Surrogate-model predictions

| formula | method | remark | work of separation [J/m²] |
|---|---|---|---|
| Fdd2 Ba3P4(010)/Pm-3m UO3(100) stack | ML-predicted r2SCAN+rVV10 | - | 1.2 |
| Im-3m Na(111)/P4/mmm TiAlN2(001) [rock salt (100)] stack | ML-predicted r2SCAN+rVV10 | - | 0.51 |
| Fddd TiGe2(010)/R-3c Ni3C(01-12) stack | ML-predicted r2SCAN+rVV10 | - | 3.58 |
| Fm-3m Al(110) on I4/mmm WSi2(110) | ML-predicted r2SCAN+rVV10 | - | 2.64 |
| Fm-3m SrS(100)/P212121 KAs(001) stack | ML-predicted r2SCAN+rVV10 | - | 0.28 |
| Fm-3m ScSb(100)/Pm-3n V3Si(100) stack | ML-predicted r2SCAN+rVV10 | - | 2.07 |
| Pmmn CuTe(001) on I41/amd Sn(101) | ML-predicted r2SCAN+rVV10 | - | 0.46 |
| Ta(110) on top of KTaO3(110) (cubic perovskite structure) | ML-predicted r2SCAN+rVV10 | this method failed a lab check: a work of adhesion's change between two substrates | 1.86 |
| Fm-3m ZrC(100) on Fm-3m KF(100) | ML-predicted r2SCAN+rVV10 | this method failed a lab check: work of separation | 0.4 |
| Im-3m W(111) on Fd-3m Si(111) | ML-predicted r2SCAN+rVV10 | this method failed a lab check: work of separation | 4.5 |
| R-3m RbHoS2(0001)/I-42d ZnSnP2(110) stack | ML-predicted r2SCAN+rVV10 | - | 0.23 |
| Fm-3m ScAs(100) on P-3m1 Pr2O3(0001) | ML-predicted r2SCAN+rVV10 | this method failed a lab check: work of separation | 1.14 |
| P4/mmm TiAl(001)/P6/mmm VB2(10-12) stack | ML-predicted r2SCAN+rVV10 | - | 5.59 |
| Fd-3m LaNi2(100) on R-3m PtCoO2(0001) | ML-predicted r2SCAN+rVV10 | - | 4.88 |
| Cmc21 BaZnF4(010) on Fd-3m Ca2Nb2O7(110) | ML-predicted r2SCAN+rVV10 | - | 0.55 |
| Pnnm Pd2B(110) on Fm-3m Co2MnGa(110) | ML-predicted r2SCAN+rVV10 | - | 3.11 |
| Pm-3m TbHg(111)/P63/mcm Nb5N6(0001) stack | ML-predicted r2SCAN+rVV10 | - | 3.42 |
| P-62m Pd2Si(10-10)/6H SiC(0001)A stack | ML-predicted r2SCAN+rVV10 | this method failed a lab check: work of separation | 3.2 |
| P-31c Ti6O(10-10)/R-3c FeBO3(10-11) stack | ML-predicted r2SCAN+rVV10 | this method failed a lab check: work of separation | 3.24 |
| Fm-3m Ca(111)/Fm-3m Ac(111) stack | ML-predicted r2SCAN+rVV10 | - | 1.22 |
| Pnma IrSi(011) on P4/mmm MnPt(001) | ML-predicted r2SCAN+rVV10 | - | 3.65 |
| R-3c Ti2O3(11-20)/P4/nmm BaHCl(001) stack | ML-predicted r2SCAN+rVV10 | this method failed a lab check: work of separation | 0.76 |
| C2/m Ni3Sn4(001)/P63/mmc VP(10-10) stack | ML-predicted r2SCAN+rVV10 | - | 1.88 |
| Fm-3m Pt(111)/P4/mmm Sr2Nb5O9(001) stack | ML-predicted r2SCAN+rVV10 | - | 2.21 |
| P63/mmc Sr(0001) on P4/mbm Hf3Si2(100) | ML-predicted r2SCAN+rVV10 | - | 1.66 |
| Pm-3m LaCd(110)/Pnma SrNbO3(010) stack | ML-predicted r2SCAN+rVV10 | - | 1.66 |
| Pnnm FeSe2(101)/Fd-3m ZnGa2O4(100) stack | ML-predicted r2SCAN+rVV10 | - | 1.51 |
| Fm-3m AgBr(100) on P63/mmc Na3P(0001) | ML-predicted r2SCAN+rVV10 | - | 1.14 |
| P4/mmm FeNi(001)/F-43m GaN(110) stack | ML-predicted r2SCAN+rVV10 | this method failed a lab check: work of separation | 2.79 |
| P4/mmm MnAl(001) on P21/m HfTe3(001) | ML-predicted r2SCAN+rVV10 | - | 1.6 |
| Pnma Ir2Si(001)/P63/mmc Tm(0001) stack | ML-predicted r2SCAN+rVV10 | - | 4.73 |
| P42/mnm RuO2(100)/P-62m TaN(11-20) stack | ML-predicted r2SCAN+rVV10 | - | 2.06 |